Machine-learning estimates, not calculations

1. hexagonal SiC (space group P6₃mc, #186), Caᵢ migration, 4H, q=+2: ML-r2SCAN migration barrier 2.42 eV
2. monoclinic HfO₂ (space group P2₁/c, #14), iron–calcium complex (Feᵢ–Ca_Hf): ML-HSE06 (remark: shallow levels aren't counted) transition level above valence band (0/-1) 2.9 eV
3. h-BN, lithium–arsenic complex (Liᵢ–As_B): ML-predicted HSE06 (remark: shallow levels aren't counted) transition level above valence band (+1/-1) 3.76 eV
4. Ge, lithium–arsenic complex (Liᵢ–As_Ge): estimated HSE06 binding energy (positive if they attract) (Fermi level at the valence band's top) -0.33 eV
5. tetragonal HfSiO₄ (space group I4₁/amd, #141), vacancy–chlorine complex (V_Hf–Cl_O): surrogate HSE06 binding energy (positive if they attract) (between neutral defects) 7.73 eV
6. 2H-WSe2 (space group P63/mmc), K on W's site next to Mo on W's site: surrogate HSE06 (remark: shallow levels aren't counted) transition level above valence band (+1/0) 0.16 eV
7. α-quartz GeO₂, vacancy–titanium complex (V_O–Ti_Ge): ML-HSE06 binding energy (positive if they attract) (Fermi level at the conduction band's bottom) -0.41 eV
8. GaP, sulfur–nickel complex (S_P–Ni_Ga): ML-HSE06 binding energy (positive if they attract) (Ni_Ga(-1) + S_P(+1) → Ni_Ga–S_P(0)) 0.64 eV